Output of a DFT surrogate (not calculations)

With ML-HSE06 + SOC, we obtain for Zn0.625Cd0.375Se/In0.25Ga0.75As on Zn0.625Cd0.375Se(001) (remark: this method failed a lab check) an electron barrier from the first layer into the second of -0.2 eV.
Calculations on GaSb/Al0.125In0.875As grown on InP(110) with ML-HSE06 + SOC (remark: this method failed a lab check) yield an electron barrier from the first layer into the second of -0.6 eV.
With ML-HSE06 + SOC, we obtain for In0.0625Al0.4375Ga0.5N/Mg0.1875Zn0.8125O on ZnO(0001) (remark: this method failed a lab check) an electron barrier from the first layer into the second of -0.4 eV.
Calculations on Ga0.1875In0.8125As/GaAs grown on MgS0.8125Te0.1875(001) with ML-HSE06 + SOC (remark: this method failed a lab check) yield an electron barrier from the first layer into the second of 0.5 eV.
With ML-HSE06 + SOC, we obtain for Al0.125Ga0.875As0.875P0.125/Mg0.75Cd0.25S grown on GaP(001) (remark: this method failed a lab check) an electron barrier from the first layer into the second of -0.2 eV.
Calculations on Al0.4375Ga0.5625P0.6875Sb0.3125/Al0.625In0.375P grown on GaAs(001) with ML-HSE06 + SOC (remark: this method failed a lab check) yield an electron barrier from the first layer into the second of -0.2 eV.
With ML-HSE06 + SOC, we obtain for InP/In0.25Al0.125Ga0.625P grown on In0.6Ga0.4As(001) (remark: this method failed a lab check) an electron barrier from the first layer into the second of 0.2 eV.
Calculations on Ga0.5625In0.4375Sb/In0.3125Al0.6875As0.875Sb0.125 grown on GaSb(001) with ML-HSE06 + SOC (remark: this method failed a lab check) yield an electron barrier from the first layer into the second of 0.0 eV.
Calculations on In0.8125Al0.1875As0.8125P0.1875/Ga0.6875Al0.3125As grown on GaAs(001) with ML-HSE06 + SOC (remark: this method failed a lab check) yield an electron barrier from the first layer into the second of 0.5 eV.
With ML-HSE06 + SOC, we obtain for Zn0.0625Cd0.9375S0.75Se0.25/Ga0.75Al0.25Sb grown on InP(110) (remark: this method failed a lab check) an electron barrier from the first layer into the second of 0.8 eV.
With ML-HSE06 + SOC, we obtain for Sn0.125Si0.875/GaP0.4375As0.5625 grown on GaP(001) (remark: this method failed a lab check) an electron barrier from the first layer into the second of 0.7 eV.
With ML-HSE06 + SOC, we obtain for In0.1875Al0.8125P/In0.5Ga0.5As0.875P0.125 on GaAs(110) (remark: this method failed a lab check) an electron barrier from the first layer into the second of -0.2 eV.
Calculations on GaAs/GaP0.6875As0.3125 grown on GaAs(110) with ML-HSE06 + SOC (remark: this method failed a lab check) yield an electron barrier from the first layer into the second of 0.2 eV.
With ML-HSE06 + SOC, we obtain for Zn0.9375Cd0.0625Te/Zn0.75Mg0.25Se on CdS0.5Te0.5(001) (remark: this method failed a lab check) an electron barrier from the first layer into the second of -0.7 eV.
Calculations on In0.625Al0.375As0.75Sb0.25/AlAs grown on GaAs(001) with ML-HSE06 + SOC (remark: this method failed a lab check) yield an electron barrier from the first layer into the second of 0.2 eV.
Calculations on In0.6875Ga0.3125As0.5Sb0.5/Al0.25Ga0.75As0.0625Sb0.9375 grown on GaSb(001) with ML-HSE06 + SOC (remark: this method failed a lab check) yield an electron barrier from the first layer into the second of 0.7 eV.
With ML-HSE06 + SOC, we obtain for InP0.875As0.125/Al0.875In0.125As grown on In0.75Ga0.25P(110) (remark: this method failed a lab check) an electron barrier from the first layer into the second of 0.5 eV.
Calculations on GaAs0.0625Sb0.9375/AlAs0.0625Sb0.9375 on InP0.625Sb0.375(001) with ML-HSE06 + SOC (remark: this method failed a lab check) yield an electron barrier from the first layer into the second of 0.5 eV.
With ML-HSE06 + SOC, we obtain for Ga0.8125In0.1875Sb/Ga0.875In0.125Sb grown on GaSb(001) (remark: this method failed a lab check) an electron barrier from the first layer into the second of 0.0 eV.
Calculations on In0.1875Ga0.8125As0.0625P0.9375/In0.1875Al0.8125As0.5625Sb0.4375 grown on InP(001) with ML-HSE06 + SOC (remark: this method failed a lab check) yield an electron barrier from the first layer into the second of 0.5 eV.
With ML-HSE06 + SOC, we obtain for InSb/Al0.3125In0.6875As grown on InP(001) (remark: this method failed a lab check) an electron barrier from the first layer into the second of -0.1 eV.
With ML-HSE06 + SOC, we obtain for Zn0.875Cd0.125Se/GaAs0.9375P0.0625 on AlP0.8125Sb0.1875(001) (remark: this method failed a lab check) an electron barrier from the first layer into the second of 0.1 eV.
With ML-HSE06 + SOC, we obtain for Al0.3125Ga0.6875As0.8125P0.1875/Zn0.3125Mg0.6875S0.875Te0.125 grown on Ge(110) (remark: this method failed a lab check) an electron barrier from the first layer into the second of 0.0 eV.
With ML-HSE06 + SOC, we obtain for Ga0.5625In0.4375As/GaAs grown on GaAs0.6875Sb0.3125(001) (remark: this method failed a lab check) an electron barrier from the first layer into the second of 0.2 eV.
Calculations on GaAs0.0625P0.75Sb0.1875/Ge grown on AlAs(001) with ML-HSE06 + SOC (remark: this method failed a lab check) yield an electron barrier from the first layer into the second of -0.2 eV.
With ML-HSE06 + SOC, we obtain for AlN/In0.125Al0.75Ga0.125N on GaN(10−10) (remark: this method failed a lab check) an electron barrier from the first layer into the second of -0.8 eV.
Calculations on CdS0.375Se0.5625Te0.0625/Ga0.0625In0.9375P grown on GaSb(110) with ML-HSE06 + SOC (remark: this method failed a lab check) yield an electron barrier from the first layer into the second of -0.1 eV.
With ML-HSE06 + SOC, we obtain for In0.1875Ga0.8125As0.75P0.25/Al0.125Ga0.875As on GaAs0.8125Sb0.1875(001) (remark: this method failed a lab check) an electron barrier from the first layer into the second of 0.1 eV.
Calculations on In0.5Al0.5As0.875P0.125/AlAs0.5625Sb0.4375 on GaSb(001) with ML-HSE06 + SOC (remark: this method failed a lab check) yield an electron barrier from the first layer into the second of 0.4 eV.
Calculations on GaAs/Ga0.9375In0.0625Sb grown on In0.875Al0.125As(001) with ML-HSE06 + SOC (remark: this method failed a lab check) yield an electron barrier from the first layer into the second of 0.7 eV.
Calculations on Al0.8125In0.1875Sb/In0.3125Al0.6875As0.875P0.125 grown on InP(001) with ML-HSE06 + SOC (remark: this method failed a lab check) yield an electron barrier from the first layer into the second of 0.0 eV.
With ML-HSE06 + SOC, we obtain for GaP0.1875As0.8125/MgTe0.625Se0.375 grown on InP(001) (remark: this method failed a lab check) an electron barrier from the first layer into the second of 0.9 eV.